Estimated by a model fitted to DFT

## monoclinic HfO2 (P21/c, #14), complex formed by substitutional nitrogen on the oxygen site and substitutional tin on the hafnium site (N_O–Sn_Hf)
estimated HSE06 results
remark: shallow levels aren't counted
(4+/3+) defect level above the top of the valence band: 1.08 eV

## 4H-SiC (P63mc), interstitial F next to interstitial Fe
ML-HSE06 results
binding energy Eb (F_i[1-] + Fe_i[1+] ⇌ (F_i-Fe_i)[0], positive if bound): 0.97 eV

## GaN, complex formed by substitutional indium on the gallium site and substitutional strontium on the gallium site (In_Ga–Sr_Ga)
estimated HSE06 results
remark: shallow levels aren't counted
(1+/0) defect level above the top of the valence band: 0.27 eV

## monoclinic ZrO2 (P21/c, #14), complex formed by substitutional carbon on the zirconium site and substitutional niobium on the zirconium site (C_Zr–Nb_Zr)
ML-predicted HSE06 results
binding energy Eb (neutral defects, positive if bound): 0.31 eV

## beta-Ga2O3, complex formed by substitutional scandium on the gallium site and substitutional tantalum on the gallium site (Sc_Ga–Ta_Ga)
estimated HSE06 results
remark: shallow levels aren't counted
(2+/1+) defect level above the top of the valence band: 3.32 eV